Estimated by a model fitted to DFT

Formula	Functional	Remark	Ideal work of separation [J/m^2]
P63/mmc InGaO3(0001) on R3m InSe(0001)	ML-r2SCAN+rVV10	-	0.27
orthorhombic BaPd(010)/orthorhombic WP$_2$(010)	ML-r2SCAN+rVV10	-	1.48
P63/mmc ZrNi3(0001) on Fm-3m SrF2(111)	ML-r2SCAN+rVV10	this method failed a lab check: work of separation	0.75
P63/mmc Pt2B(0001) on Fd-3m NdPt2(110)	ML-r2SCAN+rVV10	-	3.27
rhombohedral YOF(0001)/rutile-type CoF$_2$(100)	ML-r2SCAN+rVV10	-	0.65
Cd(0001) bonded to ZnTiO$_3$(0001) (ilmenite type)	ML-r2SCAN+rVV10	this method failed a lab check: a work of adhesion's change between two substrates	0.8
cubic Ir(110)/hexagonal WN(0001)	ML-r2SCAN+rVV10	-	6.37
Fd-3m Ge(110) on I41/amd BaCu2O2(100)	ML-r2SCAN+rVV10	-	1.01
ζ-Fe2N-type V$_2$C(010)/rhombohedral RbHoS$_2$(0001)	ML-r2SCAN+rVV10	this method failed a lab check: work of separation	0.35
cubic LaSb(100)/half-Heusler YNiSb(110)	ML-r2SCAN+rVV10	this method failed a lab check: work of separation	1.32
SiC(110) (F$\bar{4}$3m)/cubic antiperovskite Na$_3$OCl(100)	ML-r2SCAN+rVV10	-	2.54
cubic LaSn$_3$(111)/tetragonal Sn(110)	ML-r2SCAN+rVV10	-	1.21
orthorhombic NiGe(001)/cubic Mo$_3$Ga(100)	ML-r2SCAN+rVV10	-	3.63
monoclinic In$_6$S$_7$(001)/hexagonal AcCl$_3$(10$\bar{1}$0)	ML-r2SCAN+rVV10	-	0.31
face-centered cubic Pb(111)/body-centered cubic W(100)	ML-r2SCAN+rVV10	-	2.95
orthorhombic Ni$_2$Si(101)/zircon-type TaBO$_4$(110)	ML-r2SCAN+rVV10	this method failed a lab check: work of separation	1.37